ML estimates (not first-principles results):

When CaPd2Ge3 (C2/m, #12) is calculated with ML-r2SCAN, the ω_p is 3.86 eV.